According to ML-hybrid DFT (HSE06), HgBeS2 (mercury beryllium sulfide) (space group I-42d) has an estimated band gap of 2.56 eV. At the ML model of an optimally tuned hybrid with spin-orbit coupling level, Be2GeSiN4 (space group I-4) shows an estimated band gap of 5.50 eV. According to ML-HSE06+D3, Hg2AlIn3C16N16 (space group P3m1) has an estimated band gap of 4.68 eV. According to ML-hybrid DFT (HSE06), LaSrPSe (space group R3m) has an estimated band gap of 1.50 eV.